Surrogate-model predictions

Pd$_{7}$Se$_{2}$(001)/CoPt(100) junction by ML-r²SCAN+rVV10 → work of separation 3.3 J/m²
C2/m Ta2Te3(20-1) on C2/m TaSb2(001) by ML-r²SCAN+rVV10 → work of separation 1.2 J/m²